Learned estimates of DFT results (not simulated directly).

When BaSrYBiO6 (F-43m) is calculated with ML-r2SCAN, the me* is 0.47 m_0.

We ran ML-r2SCAN on Ca4TiIrO8 (Cmmm) and found that its me* is 7.2 m_0.

When C11H17ClO2 (P-1) is calculated with ML-r2SCAN+rVV10, the me* is 7.5 m_0.

We ran ML-r2SCAN+U on Cs2NpF8 (I4/mmm) and found that its me* is 28 m_0.